Machine-learning estimates, not calculations

Calculations on a complex of As at the Hf position and an interstitial vanadium atom in polar orthorhombic HfO2 [Pca2_1] with ML-estimated DFT-HSE06 yield a binding energy E_b (n-type limit, E_F = E_c, isolated defects minus complex) of 0.31 eV.